Estimates, from a fitted model

# ML-estimated lattice constant c [nm]; ML-estimated hardness [gigapascals]; ML-estimated Young's modulus [gigapascals]; ML-estimated rigidity [GPa]; ML-estimated bulk modulus [GPa]
GdRu2SiGe (I4/mmm) | 0.94 6.7 185 74 130
YNb6In6 (P6/mmm) | 0.68 4.6 173 67 120
TiSn2Ni2Tb (#139) | 0.93 5.5 141 56 100
Mg2B (#194) | 0.86 4.2 104 42.9 67
HoBi3Sr3O9 (#185) | 1.06 4.2 82 32.3 59
Pr2LiSi2 (#127) | 0.493 4.7 102 42.0 65
Mn3Sr4B3S15 (#176) | 0.79 2.5 48.1 19.3 41
Fe2Tb2CdO7 (#136) | 0.97 8 172 65 170
Gd0.2Sm0.8Mn2Ge2 (#139) | 1.14 5.1 142 59 90
YScGe (I4/mmm) | 1.16 4.4 130 53 76
Li0.6Mn0.1Co0.9O2 (#166) | 1.40 7.4 143 56 130
FeSbIr2 (#139) | 0.68 5.2 195 73 230
BiAl2O4F (#145) | 0.74 7.9 166 65 120
Ti2NaGeH4O9 (#132) | 1.17 4.8 85 32.1 56
Cu2SnNiO4 (#82) | 1.04 4.6 98 36.5 120
Fe0.5PPd2.5 (I-4) | 0.53 4.2 111 39.2 170
DyAl8SiAu4 (#139) | 2.07 5.6 132 49.8 120
RuCdRbF6 (#163) | 0.78 3.0 46.0 17.5 39
CoZn2ClO3 (#129) | 1.07 3.6 89 33.6 90
Fe3SmB2 (#191) | 0.413 12 234 92 170
Nb6FeB3 (#186) | 0.51 18 345 136 240
Ag3Sr6N5 (#105) | 0.76 3.4 75 29.3 62
Sn9Co2Eu (#191) | 0.69 2.6 90 34.7 68
CdGe3 (#139) | 1.01 2.7 74 27.9 62